# ML estimates for materials that may not exist

Formula  Symmetry  Theory  Hole mass [m₀]
monoclinic K8ScGa3Sb2As6  P21/c  ML-r2SCAN+rVV10  2.51
Rb2AmO4  I4/mmm  ML-r2SCAN meta-GGA  5.1
orthorhombic Li2VO2(PO4)  Pna21  ML-r2SCAN meta-GGA  8.6
monoclinic Cs3Hf2P5S18  Cc  ML-r2SCAN+rVV10  7.0
BaY2ZnF10  C2/m  ML-r2SCAN meta-GGA  8.2
monoclinic NiCo3O(PO4)3  P21/m  ML-r2SCAN+U  5.9
monoclinic TlTiHF6  C2/m  ML-r2SCAN meta-GGA  2.02
beta-CoB4O7  -  ML-r2SCAN+U  10.2
tetragonal Ca(BH4)2  P-4n2  ML-r2SCAN meta-GGA  1.84
monoclinic LiCaAlH6  P21/c  ML-r2SCAN meta-GGA  1.22
monoclinic YCrSiO5  C2/c  ML-r2SCAN meta-GGA  4.6
trigonal Li18Ta17TcO36  P3m1  ML-r2SCAN meta-GGA  2.28
monoclinic CuGa3P2S2  Pm  ML-r2SCAN meta-GGA  0.68
Ba2CsF8  C2/m  ML-r2SCAN meta-GGA  9.3
orthorhombic Fr2LiInP2  Ibam  ML-r2SCAN+rVV10  1.02
Li4BiIn3S8  R-3m  ML-r2SCAN meta-GGA  0.80
monoclinic C5H8IN3  P21/c  ML-r2SCAN+rVV10  5.3
orthorhombic PtTi5O12  F222  ML-r2SCAN+U  4.1
tetragonal Ba3Sc2O5Br2  I4/mmm  ML-r2SCAN+rVV10  1.84
CdSnSCl2  Cmcm  ML-r2SCAN+rVV10  1.42
Sr3In2P4  C2/c  ML-r2SCAN+rVV10  0.40
cubic Li3FeO4  I-43m  ML-r2SCAN+U  4.9
K2ThCl6  P21/c  ML-r2SCAN+rVV10  8.7
triclinic C11H24BrNO2  P-1  ML-r2SCAN+rVV10  16.2